Y<sub>3</sub>IrO<sub>7</sub> (space group P2<sub>1</sub>/m, #11), Y<sub>Ir</sub> defect by ML-r2SCAN with HSE06 band edges (remark: further charges may be stable) -> acceptor level (0/-) above E<sub>v</sub> 0.52 eV
CdZnTe2 (space group P-4m2), Sb on Te's site by ML-DFT-HSE06 (remark: further charges may be stable) -> acceptor level (0/-) above E<sub>v</sub> 0.40 eV
Ga<sub>7</sub>AlO<sub>12</sub> (space group P-1, #2), Mg<sub>Al</sub> defect by ML-DD-RSH-CAM (remark: further charges may be stable) -> acceptor level (0/-) above E<sub>v</sub> 1.93 eV
ZnCuCdSiS<sub>4</sub> (space group Cc, #9), As<sub>S</sub> defect by ML-DFT-HSE06 (remark: further charges may be stable) -> acceptor level (0/-) above E<sub>v</sub> 0.70 eV
HoVO<sub>4</sub> (space group I-4m2, #119), vanadium antisite on the Ho site by ML-DFT-HSE06 (remark: further charges may be stable; 4f levels left out) -> acceptor level (0/-) above E<sub>v</sub> 3.55 eV
Rb<sub>2</sub>ZnSiSe<sub>4</sub> (space group I-42m, #121), Zn<sub>Si</sub> defect by ML-r2SCAN+rVV10 with HSE06 band edges (remark: further charges may be stable) -> acceptor level (0/-) above E<sub>v</sub> 1.08 eV
Ga7AlAs8 (space group F-43m), Mg on Ga's site by ML-r2SCAN with HSE06 band edges (remark: further charges may be stable) -> acceptor level (0/-) above E<sub>v</sub> 0.02 eV
Ga<sub>3</sub>AlSb<sub>4</sub> (space group P-43m, #215), Mg<sub>Al</sub> defect by ML-DFT-HSE06 (remark: further charges may be stable) -> acceptor level (0/-) above E<sub>v</sub> 0.02 eV